## Ge₃₀Se₄₃Te₂₇ glass
ML-r²SCAN results
remark: a learned potential made the glass
low-frequency dielectric constant: 12.8

## Ba₀.₈₅Ge₀.₁₅O₁.₁₅ glass
ML-r²SCAN results
remark: a learned potential made the glass
low-frequency dielectric constant: 16.8

## B₄₆Ba₂₆H₂₈ glass (ρ = 1.987 g/cm³)
ML-r²SCAN results
remark: a learned potential made the glass
low-frequency dielectric constant: 12.4

## HfO₂-Nb₂O₅-B₂O₃ glass (27.5 mol% Nb₂O₅ and 17.4 mol% B₂O₃, balance HfO₂)
ML-r²SCAN results
remark: a learned potential made the glass
low-frequency dielectric constant: 15.6

## Si₀.₉₅B₀.₀₅ glass (ρ = 2.267 g/cm³)
ML-r²SCAN results
remark: a learned potential made the glass
low-frequency dielectric constant: 16.9

## SiO₂-GeO₂-Al₂O₃ glass (25.5 mol% GeO₂ and 2 mol% Al₂O₃, balance SiO₂)
ML-r²SCAN results
remark: a learned potential made the glass
low-frequency dielectric constant: 4.28

## Ge₃₄S₄₃Se₂₃ glass
ML-r²SCAN results
remark: a learned potential made the glass
low-frequency dielectric constant: 6.98

## B₀.₆₁Si₀.₃₉OxNy glass (N/(N+O) = 0.46)
ML-r²SCAN results
remark: a learned potential made the glass
low-frequency dielectric constant: 4.72

## B₅₈H₁₉Ni₂₃ glass (ρ = 1.436 g/cm³)
ML-r²SCAN results
remark: a learned potential made the glass
low-frequency dielectric constant: 10.0

## Hf₀.₄₆Zr₀.₃₇Al₀.₁₇OxNy glass (N/(N+O) = 0.16)
ML-r²SCAN results
remark: a learned potential made the glass
low-frequency dielectric constant: 21.2

## amorphous Sn28S28Te23Se21
ML-r²SCAN results
remark: a learned potential made the glass
low-frequency dielectric constant: 19.9

## Nb₀.₈₅Hf₀.₁₅O₂.₄₂₅ glass
ML-r²SCAN results
remark: a learned potential made the glass
low-frequency dielectric constant: 22.3

## amorphous La85Fe10Ta5 oxide
ML-r²SCAN results
remark: a learned potential made the glass
low-frequency dielectric constant: 25.6

## Ge₂₁Sb₂₅Se₄₇Sn₇ glass
ML-r²SCAN results
remark: a learned potential made the glass
low-frequency dielectric constant: 27.5

## P₂O₅-Ga₂O₃-ZnO glass (33.3 mol% ZnO and 20 mol% Ga₂O₃, balance P₂O₅)
ML-r²SCAN results
remark: a learned potential made the glass
low-frequency dielectric constant: 6.28

## MgO-Sc₂O₃-SiO₂-La₂O₃ glass (24.7 mol% SiO₂, 22.1 mol% Sc₂O₃ and 7.8 mol% La₂O₃, balance MgO)
ML-r²SCAN results
remark: a learned potential made the glass
low-frequency dielectric constant: 14.2